Machine-learning estimates, not calculations

Task: estimate the ML-HSE06 result for a Hf_Ga substitution next to a nitrogen atom at an interstitial site in zinc-blende GaP (remark: shallow levels aren't counted).
Answer: (+1/0) level measured from the valence band maximum 0.48 eV

Task: estimate the ML-HSE06 result for the Na interstitial next to Ga on the N sublattice in wurtzite GaN (remark: shallow levels aren't counted).
Answer: position of the +2/+1 level above the VBM 1.24 eV

Q: What does estimated HSE06 give for the nearest-neighbour pair of C on the O sublattice and a single Li atom replacing Al in θ-Al2O3 (remark: shallow levels aren't counted)?
A: The -3/-4 level, VBM-referenced is 5.7 eV.

Task: estimate the ML-estimated HSE06 result for F substituting for C next to substitutional O on the C sublattice in 4H-SiC (remark: shallow levels aren't counted).
Answer: transition level above valence band (0/-1) 2.87 eV